Output of a DFT surrogate for possibly hypothetical materials.

We ran ML-HSE06+SOC on Al0.625Ga0.375As/InAs0.375P0.625 on GaAs(001) (remark: this method failed a lab check) and found that its electron barrier from the first layer into the second is -0.66 eV. We ran ML-HSE06, on the structure from r2SCAN+U on double perovskite Ba2CoWO6 and found that its electronic permittivity is 4.52. When CdZnMo2N4 (P-3m1) is calculated with ML-HSE06, the estimated band gap is 0.37 eV. When a (110)-oriented surface of cubic LiIr2Sn (Fm-3m, No. 225) is calculated with ML-r2SCAN, the surface energy is 1.77 J/m2. We ran ML-r2SCAN+U and HSE06 on Mg30NiVO32 (P4/mmm) and found that its electronic permittivity is 3.05. When GaSb/In0.4375Al0.5625As0.875Sb0.125 on ZnS0.75Se0.25(110) is calculated with ML-HSE06+SOC (remark: this method failed a lab check), the hole barrier from the first layer into the second is 1.04 eV. We ran ML-r2SCAN and r2SCAN+rVV10 on orthorhombic MnICl (Pnma, No. 62) and found that its static permittivity is 9.0. We ran ML-r2SCAN+rVV10 on SrPd5(0001) (P6/mmm) with a CrN(100) (Fm-3m) overlayer (remark: this method failed a lab check) and found that its work of separation is 2.37 J/m². When the Bi12GeO20(100) (I23)/Cs2TeBr6(100) (Fm-3m) heterojunction is calculated with ML-r2SCAN+rVV10 with HSE06 band edges, the valence offset (film less substrate) is -0.42 eV. When largely disordered LuLa deposited on amorphous Al2O3 is calculated with ML-r2SCAN (remark: a learned potential made the glass; this method failed a lab check), the effective work function is 3.28 eV. When a (112)-oriented surface of tetragonal Pd5TiNb (P4/mmm, No. 123) is calculated with ML-r2SCAN, the work function is 4.72 eV. When a (310)-oriented surface of monoclinic CeHfO4 (C2/c, No. 15) is calculated with an ML model of the study of adsorption in HSE06+D4 (starting from r2SCAN's structures), the adsorption energy of NH3 by HSE06+D4 is -1.29 eV. When monoclinic In4C3PH11F12 (Cm, No. 8) is calculated with ML-r2SCAN (remark: without LO-TO splitting), the top optical phonon is 3531 cm-1. When monoclinic Sr3IrMg3 (C2/m, No. 12) is calculated with ML-r2SCAN, the bulk modulus is 26.8 GPa. When orthorhombic VPO5 (vanadium oxyphosphate) (P2_12_12_1, No. 19) is calculated with ML-r2SCAN+rVV10 (remark: without LO-TO splitting), the top optical phonon is 1193 cm-1. We ran ML-r2SCAN on LaMgPd2 (Fm-3m) and found that its energy of formation is -0.67 eV/atom.